| compound | space group | theory | average phonon frequency ⟨ω⟩ [cm⁻¹] |
|---|---|---|---|
| Ti2ZrC3 | P-3m1 | ML-DFT-r2SCAN | 419 |
| CoRh7 | Fm-3m | ML-DFT-r2SCAN | 173 |
| C4H12O3As2 | C2/c | ML-r2SCAN+rVV10 | 1116 |
| Zn2Si2SbAs3 | C2 | ML-DFT-r2SCAN | 202 |